These calculated values have been blurred a little, so none is exact

Compound, Space group, Case, Functional, Remark, Binding energy (positive if they attract) (Fermi level at the host's own trapped hole's level) [eV]
HfZrO4, Pc, "nearest-neighbour pair of the Sr_Hf substitutional defect and Y occupying one Zr site, an ordered alloy", approximate HSE06, the host may rearrange around Sr_Hf–Y_Zr(+1); the host may rearrange around Sr_Hf(+2); the host may rearrange around Y_Zr(+1), -0.11